# Output of a DFT surrogate (not first-principles results)

[an ML model of a learned potential] a-Ge₅₆Si₇Sb₁₉Te₁₈: mass density ρm = 5.16 g/cc
[an ML model of a learned potential] a-Mg₀.₇₃Si₀.₂₇O₁.₀₅₄N₀.₁₄₄: mass density ρm = 2.85 g/cc
[an ML model of a learned potential] a-(SiO₂)₀.₈₇₆(Ta₂O₅)₀.₁₀₁(Sc₂O₃)₀.₀₂₂: mass density ρm = 3.10 g/cc
[an ML model of a learned potential] a-Ga₂₄Si₁₀As₅Te₃₁Se₃₀: mass density ρm = 4.54 g/cc
[an ML model of a learned potential] a-(SiO₂)₀.₇₁(Al₂O₃)₀.₁₈₃(SrO)₀.₁₀₇: mass density ρm = 2.56 g/cc
[an ML model of a learned potential] a-Ge₉As₂₃Te₆₈: mass density ρm = 5.39 g/cc
[an ML model of a learned potential] amorphous Ge61Al34Sr5 oxide: mass density ρm = 3.32 g/cc
[an ML model of a learned potential] amorphous Si65Ti18Al17 oxynitride with 12% N: mass density ρm = 2.57 g/cc
[an ML model of a learned potential] amorphous Ge22Sb20Se45Te13: mass density ρm = 4.94 g/cc
[an ML model of a learned potential] amorphous Si73Ta19Ti8 oxide: mass density ρm = 3.16 g/cc
[an ML model of a learned potential] a-Ge₁₉As₂₉Te₁₅S₃₇: mass density ρm = 3.78 g/cc
[an ML model of a learned potential] amorphous Si42Al36Sr22 oxide: mass density ρm = 2.97 g/cc
[an ML model of a learned potential] amorphous Zn74Mg16Si10 oxide: mass density ρm = 3.81 g/cc
[an ML model of a learned potential] a-Ga₁₅Si₂₄As₂₃Se₃₈: mass density ρm = 4.03 g/cc
[an ML model of a learned potential] a-Si₃₆As₂₃Te₄₁: mass density ρm = 4.30 g/cc
[an ML model of a learned potential] a-Al₆₀Ge₁₂Si₁₃Sb₁₅: mass density ρm = 4.01 g/cc
[an ML model of a learned potential] a-Ga₉Ge₈Te₈₃: mass density ρm = 5.51 g/cc
[an ML model of a learned potential] a-(Al₂O₃)₀.₃₀₇(SiO₂)₀.₅₂₃(MgO)₀.₁₀₅(TiO₂)₀.₀₆₅: mass density ρm = 2.57 g/cc
[an ML model of a learned potential] amorphous Sr48As41Ta11 oxide: mass density ρm = 4.64 g/cc
[an ML model of a learned potential] a-Ge₁₃Te₈₇: mass density ρm = 5.55 g/cc
[an ML model of a learned potential] amorphous Ge10Sb8Te70Se12: mass density ρm = 5.49 g/cc
[an ML model of a learned potential] a-Ga₄Si₁₃As₂₆Te₅₇: mass density ρm = 4.90 g/cc
[an ML model of a learned potential] a-Si₈Sb₂₀Te₇₂: mass density ρm = 5.62 g/cc
[an ML model of a learned potential] amorphous Si54Te46 oxynitride with 24% N: mass density ρm = 3.72 g/cc
[an ML model of a learned potential] a-Si₀.₉₁Y₀.₀₉O₁.₇₈₄N₀.₁₁₄: mass density ρm = 2.49 g/cc
[an ML model of a learned potential] a-Si₂₀As₁₀Te₆₃S₇: mass density ρm = 4.53 g/cc
[an ML model of a learned potential] a-(SiO₂)₀.₉₀₁(Y₂O₃)₀.₀₉₉: mass density ρm = 2.68 g/cc
[an ML model of a learned potential] a-Ga₈Ge₃₁Si₆Te₃₀S₂₅: mass density ρm = 4.33 g/cc
[an ML model of a learned potential] a-Si₀.₅₁Sc₀.₃₅Y₀.₁₄O₀.₉₅₂N₀.₅₃₅: mass density ρm = 3.51 g/cc
[an ML model of a learned potential] a-(Al₂O₃)₀.₅₁₃(La₂O₃)₀.₁₉₇(SiO₂)₀.₂₀₅(TiO₂)₀.₀₈₅: mass density ρm = 3.82 g/cc
[an ML model of a learned potential] amorphous Ge47Se53: mass density ρm = 4.60 g/cc
[an ML model of a learned potential] a-Si₇Sb₁₉Te₄₃Se₃₁: mass density ρm = 5.16 g/cc